| Crystal | Symmetry | Case | Method | Remark | Result |
|---|---|---|---|---|---|
| junction between Bi0.5Y0.5InO3 and LaIn0.25Sc0.75O3 (substrate: PbSnO3(001)) | - | - | an ML model of a dielectric-dependent hybrid with spin–orbit coupling | this method failed a lab check | electron barrier from the first layer into the second 1.44 eV |
| C15H14BrN | Cc | - | ML-r2SCAN+rVV10 | - | energy of formation -0.01 eV/atom |
| junction between In0.6875Ga0.3125As0.1875P0.8125 and In0.5Ga0.5As0.1875P0.8125 (substrate: InP(001)) | - | - | ML-HSE06 with spin–orbit coupling | this method failed a lab check | electron barrier from the first layer into the second 0.13 eV |
| Sc5ZnBi2Se2 | Imm2 | - | ML-r2SCAN+rVV10 | - | plasma frequency 2.43 eV |
| hexagonal beryllium oxide (11-20) covered by rhombohedral copper aluminum oxide (01-12) | - | - | ML-r2SCAN+rVV10 with HSE06 band edges | - | valence offset (film less substrate) 2.88 eV |
| Au3Y | Pm-3m | Au migration by the interstitial mechanism, path: the easiest | ML-r2SCAN on a learned potential's paths | - | migration barrier 0.09 eV |
| Pd2HfAl | Fm-3m | (111) surface | ML-r2SCAN | - | work function 4.69 eV |
| Ba3Cu3Sb2PH3 | P3m1 | - | ML-r2SCAN+rVV10 | - | bulk modulus 50.4 GPa |
| BaAlSi | P-6m2 | - | ML-r2SCAN | - | mean linear thermal expansion at 300 K 14.2 ppm/K |
| Zr4PtSi5 | Cm | - | ML-r2SCAN | - | predicted band gap 0.00 eV |
| amorphous Si0.6Hf0.4O1.45N0.36 on monolayer WS2 | - | - | ML-r2SCAN with hybrid band edges | a learned potential made the glass; this method failed a lab check | electron barrier 1.92 eV |
| MoBe12 | I4/mmm | Be/Mo site exchange, charge: 0 | ML-r2SCAN | - | energy to exchange two nearby atoms 3.28 eV |